Estimated by a model fitted to DFT

{"formula": "ScPt (110) (Pm-3m) grown on KO (010) (Cmce)", "xc": "ML-estimated r2SCAN+rVV10", "remark": "this method failed a lab check: work of separation", "work of separation [J/m²]": 1}
{"formula": "Cu3Au (111) in contact with Nb2O5 (111)", "xc": "ML-estimated r2SCAN+rVV10", "remark": "this method failed a lab check: a work of adhesion's change between two substrates", "work of separation [J/m²]": 0.9}